Neural-network predictions for known or invented materials (not first-principles results)

With ML-r2SCAN shifted to the HSE06 gap, we obtain for monoclinic RuSbS (space group P2$_{1}$, #4) a long-wavelength refractive-index anisotropy of 0.13.
With ML-r2SCAN+rVV10 shifted to the HSE06 gap, we obtain for monoclinic Bi$_{2}$Sn$_{3}$S$_{6}$ (space group C2/m, #12) a long-wavelength refractive-index anisotropy of 0.4.
With ML-r2SCAN shifted to the HSE06 gap, we obtain for hexagonal Ga$_{2}$P$_{3}$O$_{9}$F$_{3}$ (space group P6$_{3}$/m, #176) a long-wavelength refractive-index anisotropy of 0.022.
With ML-r2SCAN shifted to the HSE06 gap, we obtain for monoclinic LaGaHfO$_{5}$ (space group C2/c, #15) a long-wavelength refractive-index anisotropy of 0.05.
Calculations on monoclinic K$_{5}$CaTaP$_{4}$ (space group Cc, #9) with ML-r2SCAN+rVV10 shifted to the HSE06 gap yield a long-wavelength refractive-index anisotropy of 0.05.
With ML-r2SCAN shifted to the HSE06 gap, we obtain for monoclinic AlGeF$_{7}$ (space group P2$_{1}$/m, #11) a long-wavelength refractive-index anisotropy of 0.013.
Calculations on RbCoPuCl6 (space group C2) with ML-r2SCAN+rVV10 shifted to the HSE06 gap yield a long-wavelength refractive-index anisotropy of 0.05.
With ML-r2SCAN+U shifted to the HSE06 gap, we obtain for rhombohedral Mg$_{8}$Mn$_{3}$O$_{11}$ (space group R-3m, #166) a long-wavelength refractive-index anisotropy of 0.011.